According to ML-r2SCAN with HSE06's shift, amorphous Si29Fe27Ti27Ge17 oxide (remark: a learned potential made the glass; this method failed a lab check) has an estimated Tauc gap of 4.41 eV.